Estimated by a model fitted to DFT

Q: What does ML-estimated HSE06 give for the 1NN complex of one P atom in place of a host Al atom with Si on the Al sublattice in corundum (Al2O3) (remark: shallow levels aren't counted)?
A: The +1/-1 charge-state transition energy above the VBM is 5.68 eV.

Q: What does ML-estimated HSE06 give for substitutional F on the Si site in the first coordination shell of O at an interstitial site in 4H-SiC?
A: The charge-neutral pair binding energy is 3.75 eV.